an ML model of the study of a defect (r²SCAN+rVV10, against HSE06's band edges) gives interstitial Cu in Sn2O3 (space group R-3) (remark: further charges may be stable) a defect formation energy E_f (EF at midgap, most favorable chemical potentials) of 1.62 eV.
ML-r²SCAN with HSE06 band edges predicts that a vacancy on the O sublattice in orthorhombic BiO(NO3) (space group Pcca) (in the growth environment that most promotes this defect) (remark: further charges may be stable) has a formation energy (EF = Eg/2) of 0.82 eV.